Rough figures, taken from calculations and perturbed at random

approximate r2SCAN gives W migration by the interstitial mechanism in YF3 (space group Pnma) (orthorhombic, charge +2, unpaired electrons: 2) a migration barrier (along [0 1 0]) of 1.95 eV.
approximate HSE06 predicts that the P_Te-V_Te pair with charge +1 in CdTe (zinc-blende) has a hopping barrier for long-range diffusion (in all three dimensions) of 1.71 eV.
approximate HSE06 predicts that diffusing Cu interstitials in the +2 charge state in β-Ga2O3 (unpaired electrons: 1) has a migration barrier (along [0 1 0]) of 0.08 eV.
approximate HSE06 predicts that Mg_Al with a neighbouring V_Al in the -4 charge state in θ-Al2O3 has a kinetic barrier to long-range diffusion (along [0 1 0]) of 2.22 eV.
approximate r2SCAN predicts that Cr(i) in the +1 charge state in InGaAs2 (ordered zinc-blende, unpaired electrons: 5) has an activation energy for migration (within the (0 0 1) plane) of 1.09 eV.
approximate r2SCAN predicts that Zr migration by the vacancy mechanism in AlN (space group P63mc) (wurtzite, on Al's site, paired with a vacancy of Al, charge -2) has a hopping barrier for long-range diffusion (in all three dimensions) of 2.84 eV.
approximate r2SCAN predicts that the interstitial Ta atom in the +2 charge state in GeO2 (space group P3121) (α-quartz, unpaired electrons: 1) (remark: In r2SCAN a form with the displaced host atom further from the guest, or the host further rearranged, lies up to 0.3 eV below the lowest compact form) has a migration barrier (along [0 0 1]) of 0.58 eV.
approximate HSE06 gives Ge on Al moving with a neighbouring V_Al in charge state -2 in AlAs (zinc-blende) an activation energy for migration (in all three dimensions) of 2.6 eV.
approximate r2SCAN predicts that interstitially diffusing In in charge state +3 in monoclinic ZrO2 has a diffusion barrier (within the (-1 0 2) plane) of 2.82 eV.
approximate HSE06 predicts that the +2 state of Ca in interstitial configuration in rock-salt MgO (remark: r2SCAN's barrier changed by -0.37 eV from the smaller supercell to the larger, so it may not be converged in the cell's size; In r2SCAN a form with the displaced host atom further from the guest, or the host further rearranged, lies up to 0.2 eV below the lowest compact form) has a migration energy (in all three dimensions) of 1.73 eV.
approximate HSE06 gives tin migration by the interstitial mechanism in WSe2 (space group P63/mmc) (bulk 2H, charge +2) (remark: r2SCAN's barrier changed by -0.26 eV from the smaller supercell to the larger, so it may not be converged in the cell's size) an activation energy for migration (within the (0 0 1) plane) of 1.46 eV.
approximate r2SCAN predicts that Mn_int(+2) in 4H-SiC (unpaired electrons: 5) has a migration barrier (within the (0 0 1) plane) of 2.6 eV.
approximate HSE06 predicts that interstitial C, q = +4 in HfO2 (monoclinic) has a migration barrier (along [0 0 1]) of 1.26 eV.
approximate r2SCAN predicts that interstitial indium diffusion in Si3N4 (space group P63/m) (β-phase, charge +1) has a migration barrier (along [0 0 1]) of 0.03 eV.
approximate HSE06 predicts that In in interstitial configuration [+3] in tetragonal SrTiO3 has a migration energy (in all three dimensions) of 0.81 eV.
approximate r2SCAN gives vacancy-assisted Sn on Rh sites (with V_Rh) in Rh (fcc) an activation energy for migration (in all three dimensions) of 2.24 eV.
approximate r2SCAN predicts that vacancy-mediated Zn diffusion in NiSi (space group Pnma) (orthorhombic, on Ni's site, paired with a vacancy of Ni) has an energy barrier for diffusion (excluding formation) (along [0 1 0]) of 2.38 eV.
approximate r2SCAN predicts that Sb in interstitial configuration, q = +3 in wurtzite BeO (remark: In r2SCAN a form with the displaced host atom further from the guest, or the host further rearranged, lies up to 0.1 eV below the lowest compact form) has a migration enthalpy (in all three dimensions) of 2.79 eV.
approximate HSE06 predicts that the Pt interstitial [0] in zinc-blende ZnSe has a migration barrier (in all three dimensions) of 0.25 eV.
approximate r2SCAN gives the +5 state of As atom at an interstitial site in rhombohedral LiTaO3 (remark: The lowest form's or the saddle's largest moves, in the smaller cell and then in HSE06, add up to over 0.8 Å, so HSE06's value is less sure) a migration barrier (in all three dimensions) of 3.04 eV.
approximate r2SCAN gives B on the Si site paired with a Si vacancy in fluorite-type CoSi2 an energy barrier for diffusion (excluding formation) (in all three dimensions) of 1.1 eV.
approximate HSE06 predicts that Sb(C) diffusing via V(C), q = -1 in C (diamond-cubic) (remark: r2SCAN's barrier changed by -0.91 eV from the smaller supercell to the larger, so it may not be converged in the cell's size) has a hopping barrier for long-range diffusion (in all three dimensions) of 10.23 eV.
approximate r2SCAN gives Ni migration by the interstitial mechanism in In2O3 (space group Ia-3) (bixbyite, charge +2, unpaired electrons: 2) a diffusion barrier (in all three dimensions) of 1.27 eV.
approximate r²SCAN predicts that interstitial vanadium diffusion in bixbyite scandium oxide (space group Ia-3, no. 206) (2+ charge state, unpaired electrons: 3) has a 3D migration barrier of 2.68 eV.